# Estimates from a network trained on simulations for known or invented materials (not first-principles results)

ML-HSE06 gives Mg on Ho's site in Li6Ho(BO3)3 in P21/c (remark: further charges may be stable; 4f levels left out) an acceptor ionization energy (0/-) of 0.87 eV. ML-r2SCAN with HSE06 band edges predicts that Li$_{Sr}$ in ordered Ba$_{0.5}$Sr$_{0.5}$AgTeF in P4mm (remark: further charges may be stable) has an acceptor ionization energy (0/-) of 0.06 eV. ML-r2SCAN+rVV10 with HSE06 band edges gives Cr$_{Ga}$ in ordered AgGaTe$_{1.5}$Se$_{0.5}$ in C2 (remark: further charges may be stable) an acceptor ionization energy (0/-) of 0.72 eV. ML-HSE06 predicts that H$_{i}$ in Lu$_{2}$O$_{6}$W in P2/c (remark: further charges may be stable) has an acceptor ionization energy (0/-) of 4.46 eV. ML-r2SCAN+rVV10 with HSE06 band edges gives In$_{Cd}$ in CdTe in P6$_{4}$22 (remark: further charges may be stable) an acceptor ionization energy (0/-) of 1.01 eV. ML-DD-RSH-CAM predicts that Fe$_{Sc}$ in ordered Sc$_{0.125}$Al$_{0.875}$N in Cm (remark: further charges may be stable) has an acceptor ionization energy (0/-) of 3.89 eV. ML-HSE06 gives S$_{F}$ in F$_{5}$SrY in C2/c (remark: further charges may be stable) an acceptor ionization energy (0/-) of 4.51 eV. ML-HSE06 predicts that As$_{i}$ in As$_{5}$NaO$_{9}$Sn in P2$_{1}$/c (remark: further charges may be stable) has an acceptor ionization energy (0/-) of 2.21 eV. ML-HSE06 predicts that W on Ta's site in ZnTaO3F in P-1 (remark: further charges may be stable) has an acceptor ionization energy (0/-) of 4.93 eV. ML-r2SCAN+rVV10 with HSE06 band edges predicts that B vacancy in Ba3BPSe6 in C2/m (remark: further charges may be stable) has an acceptor ionization energy (0/-) of 1.03 eV. ML-HSE06 predicts that V$_{Ti}$ in ordered Zr$_{0.5}$Ti$_{0.5}$O$_{2}$ in I4$_{1}$/amd (remark: further charges may be stable) has an acceptor ionization energy (0/-) of 2.30 eV. ML-r2SCAN+rVV10 with HSE06 band edges predicts that N$_{Se}$ in Ag$_{2}$BeSe$_{4}$Sn in I$\bar{4}$ (remark: further charges may be stable) has an acceptor ionization energy (0/-) of 0.17 eV. ML-HSE06 predicts that Ti$_{Hf}$ in Hf$_{3}$O$_{8}$Si in I$\bar{4}$2m (remark: further charges may be stable) has an acceptor ionization energy (0/-) of 3.95 eV. ML-r2SCAN with HSE06 band edges predicts that N$_{O}$ in BaClO$_{2}$Sb in Cmcm (remark: further charges may be stable) has an acceptor ionization energy (0/-) of 1.42 eV. ML-r2SCAN with HSE06 band edges gives Au$_{B}$ in Al$_{3}$B$_{4}$O$_{12}$Y in R32 (remark: further charges may be stable) an acceptor ionization energy (0/-) of 3.85 eV. ML-r2SCAN with HSE06 band edges gives Ca$_{Ni}$ in CaNi$_{9}$O$_{10}$ in P4/mmm (remark: further charges may be stable) an acceptor ionization energy (0/-) of 3.55 eV. ML-HSE06 gives V$_{Ag}$ in Ag$_{2}$CaS$_{4}$Si in I222 (remark: further charges may be stable) an acceptor ionization energy (0/-) of 0.02 eV. ML-r2SCAN with HSE06 band edges gives P$_{Si}$ in Bi$_{2}$O$_{9}$Si$_{3}$ in P6$_{3}$/m (remark: further charges may be stable) an acceptor ionization energy (0/-) of 4.51 eV. ML-r2SCAN+rVV10 with HSE06 band edges gives H$_{i}$ in BaCuTe$_{3}$Y in Cmcm (remark: further charges may be stable) an acceptor ionization energy (0/-) of 0.67 eV. ML-r2SCAN+rVV10 with HSE06 band edges predicts that As vacancy in Zn16Si16Sb3As21P8 in C2 (remark: further charges may be stable) has an acceptor ionization energy (0/-) of 0.70 eV. ML-r2SCAN+rVV10 with HSE06 band edges gives V$_{Cu}$ in C$_{2}$CuN$_{3}$ in Cmcm (remark: further charges may be stable) an acceptor ionization energy (0/-) of 1.14 eV. ML-r2SCAN+rVV10 with HSE06 band edges gives As$_{S}$ in Cd$_{2}$HgSSe$_{2}$ in Cmc2$_{1}$ (remark: further charges may be stable) an acceptor ionization energy (0/-) of 0.55 eV. ML-r2SCAN with HSE06 band edges gives N$_{i}$ in GeMgN$_{2}$ in Pna2$_{1}$ (remark: further charges may be stable) an acceptor ionization energy (0/-) of 2.86 eV. ML-r2SCAN with HSE06 band edges gives C on N's site in Zn2VN3 in Cmc21 (remark: further charges may be stable) an acceptor ionization energy (0/-) of 0.82 eV.